ML estimates for real and hypothetical materials (not calculations)

## cubic O3SnSr (Pm-3m, cubic), O vacancy (Va_O) diffusion, ion charge: -2, path: the easiest
ML-r²SCAN on a learned potential's paths results
E_mig: 0.56 eV

## monoclinic Mo2Nb2O14W (C2/m, monoclinic), O vacancy (Va_O) diffusion, ion charge: -2, path: the easiest
ML-HSE06 on a learned potential's paths results
E_mig: 0.88 eV

## tetragonal Dy2Ge2In (P4/mbm, tetragonal), Ge_i diffusion, path: the easiest
ML-r²SCAN on a learned potential's paths results
E_mig: 0.34 eV

## tetragonal NiPd (P4/mmm, tetragonal), Ni_i diffusion, path: the easiest
ML-r²SCAN on a learned potential's paths results
E_mig: 0.24 eV

## orthorhombic Mo2N4Zr (P2_12_12_1, orthorhombic), Zr_i diffusion, ion charge: 1, path: the easiest
ML-HSE06 on a learned potential's paths results
E_mig: 1.63 eV

## orthorhombic Ge5Hf3 (Cmcm, orthorhombic), Ge_i diffusion, path: the easiest
ML-r²SCAN on a learned potential's paths results
E_mig: 0.40 eV

## cubic N2Sr3 (Ia-3, cubic), Sr vacancy (Va_Sr) diffusion, ion charge: 2, path: the easiest
ML-r²SCAN on a learned potential's paths results
E_mig: 0.74 eV

## monoclinic GaO4Ta (P2/c, monoclinic), O vacancy (Va_O) diffusion, ion charge: -2, path: the easiest
ML-HSE06 on a learned potential's paths results
E_mig: 1.34 eV